Approximate values from a learned model (not simulated directly):

1. Ca₄ThZr₃S₁₂ (space group R3), Sb-for-S substitution (Sb_S): an ML model of the study of a defect (r²SCAN, against HSE06's band edges) (remark: further charges may be stable) defect formation energy (DFE) with E_F at the center of the band gap, under defect-favoring growth conditions 2.06 eV
2. Cr₃TeSe₂ (space group P2₁/c), neutral Te-site vacancy (V_Te), tellurium chemical potential at its upper limit: ML-r²SCAN+rVV10 defect formation energy 2.49 eV
3. TaAs(001) on top of Bi₂Te₃(0001): ML-r²SCAN+rVV10 with HSE06 band edges (remark: this method failed a lab check) n-SBH -0.60 eV
4. MgAgGa₂ (space group P4/mmm): ML-r²SCAN formation energy per atom -0.03 eV atom⁻¹